# Machine-learning estimates

ML-r2SCAN+rVV10 run on R-3m GeSb2Te4(0001) on P-3m1 La2O3(0001) (remark: this method failed a lab check) finished: ideal work of separation = 0.34 J/m^2